Within ML-r2SCAN+U, Sr2NiTa2O8 [C2/c, monoclinic] (at 300 K) is found to have a four phonon percent of heat carrying phonons scattering of 8. Within ML-r²SCAN, LaBiO3 [P2_1/c, monoclinic] (at 300 K) is found to have a four phonon percent of heat carrying phonons scattering of 10. Within ML-r²SCAN, MnCo3Se4 [Cm, monoclinic] (at 300 K) is found to have a four phonon percent of heat carrying phonons scattering of 11. Within ML-r2SCAN+U, MoCrF6 [P-1] (at 300 K) is found to have a four phonon percent of heat carrying phonons scattering of 10. Within ML-r2SCAN+U, Ca2La2Pb2O7 [Cmce] (at 300 K) is found to have a four phonon percent of heat carrying phonons scattering of 11. Within ML-r²SCAN, CsYbP2O7 [P4mm, tetragonal] (at 300 K) is found to have a four phonon percent of heat carrying phonons scattering of 18. Within ML-r²SCAN, LaAgW2O8 [C2/m, monoclinic] (at 300 K) is found to have a four phonon percent of heat carrying phonons scattering of 14. Within ML-r²SCAN, Sb3Te2Ru2 [P2_1/c, monoclinic] (at 300 K) is found to have a four phonon percent of heat carrying phonons scattering of 4.1. Within ML-r2SCAN+U, Ga2FeCrO6 [R3] (at 300 K) is found to have a four phonon percent of heat carrying phonons scattering of 4.5. Within ML-r²SCAN, RhAsS [Pca21] (at 300 K) is found to have a four phonon percent of heat carrying phonons scattering of 2.2. Within ML-r²SCAN, Tb2Mg(SO4)2(WO3)2 [P-1, triclinic] (at 300 K) is found to have a four phonon percent of heat carrying phonons scattering of 13. Within ML-r²SCAN, Li8Th3ZrTe12 [P2, monoclinic] (at 300 K) is found to have a four phonon percent of heat carrying phonons scattering of 13. CaBeAg14Sb2O14 [R3, rhombohedral] (at 300 K) was studied in ML-r²SCAN, where its four phonon percent of heat carrying phonons scattering equals 21. Within ML-r2SCAN+rVV10, Mg3Al2Se6 [R3, rhombohedral] (at 300 K) is found to have a four phonon percent of heat carrying phonons scattering of 8. Within ML-r2SCAN+rVV10, InGaSb2 [P-4m2] (at 300 K) is found to have a four phonon percent of heat carrying phonons scattering of 19. Within ML-r²SCAN, La4N2Te3 [C2/c, monoclinic] (at 300 K) is found to have a four phonon percent of heat carrying phonons scattering of 8.